Properties predicted by machine learning for possibly hypothetical materials (not first-principles results).

## ZnSe(001) with an YPt3 overlayer
ML-r²SCAN with HSE06 band edges results
remark: this method failed a lab check
ΦBp: 1.41 eV

## Cu2As on AlGaN2(0001)
ML-r²SCAN with HSE06 band edges results
remark: this method failed a lab check
ΦBp: 2.65 eV

## GaN(000-1) with a TiAl overlayer
ML-r²SCAN with HSE06 band edges results
remark: this method failed a lab check
ΦBp: 2.87 eV

## c-BN(001) with a Mg2Au overlayer
ML-r²SCAN with HSE06 band edges results
remark: this method failed a lab check
ΦBp: 2.90 eV

## 6H-SiC(0001) with an YZn3 overlayer
ML-r²SCAN with HSE06 band edges results
remark: this method failed a lab check
ΦBp: 1.90 eV

## c-BN(001) with a LaNi3 overlayer
ML-r²SCAN with HSE06 band edges results
remark: this method failed a lab check
ΦBp: 2.12 eV

## Si(110) with an Au2Bi overlayer, with interfacial C
ML-r²SCAN with HSE06 band edges results
remark: this method failed a lab check
ΦBp: 0.38 eV

## Li on ZnO(0001)
ML-r²SCAN with HSE06 band edges results
remark: this method failed a lab check
ΦBp: 2.94 eV

## V3Si on β-Ga2O3(001)
ML-r²SCAN with HSE06 band edges results
remark: this method failed a lab check
ΦBp: 4.15 eV

## Si(100) with a RuB2 overlayer
ML-r²SCAN with HSE06 band edges results
remark: this method failed a lab check
ΦBp: 0.53 eV

## ZnO(000-1) with a HfSi overlayer
ML-r²SCAN with HSE06 band edges results
remark: this method failed a lab check
ΦBp: 2.42 eV

## AlN(10-10) with an AuCu3 overlayer
ML-r²SCAN with HSE06 band edges results
remark: this method failed a lab check
ΦBp: 2.52 eV

## Si(110) with a Pd2Ga overlayer, with interfacial Y
ML-r²SCAN with HSE06 band edges results
remark: this method failed a lab check
ΦBp: 0.61 eV

## H-terminated diamond(100) with a LaIr2 overlayer
ML-r²SCAN with HSE06 band edges results
remark: this method failed a lab check
ΦBp: 1.61 eV

## AlN(10-10) with a ScP overlayer
ML-r²SCAN with HSE06 band edges results
remark: this method failed a lab check
ΦBp: 3.09 eV

## ZnO(000-1) with a HfSi2 overlayer
ML-r²SCAN with HSE06 band edges results
remark: this method failed a lab check
ΦBp: 2.45 eV